Task: estimate the ML-r2SCAN+rVV10 result for the (Ge_Sn + Sn_Ge) defect complex in SnGeSe2 (Pm) (charge: 0).
Answer: energy cost of swapping two nearby atoms -0.03 eV